Estimates, from a fitted model

For each compound: ML-estimated Debye temperature θ_D [kelvin]; ML-estimated enthalpy of formation [eV/atom]; ML-estimated melting point [K]; ML-estimated Vickers hardness [GPa]
Ba3LiRu4O12: 360 -1.96 1544 8
SrMo5As3 [Cmcm]: 340 -0.38 1882 7.0
Sm2Co3Ga9: 340 -0.48 1193 5.8
Ca3.35Pr0.561Sm0.099Bi3: 190 -1.01 1630 1.9
HfSiNi: 440 -0.90 2106 10
NdSb2CO6F2: 290 -2.33 1088 3.4
Ca3Ge4Rh4: 280 -0.79 1489 5.5
Ba0.91Sr0.09Pb3: 130 -0.47 1020 1.0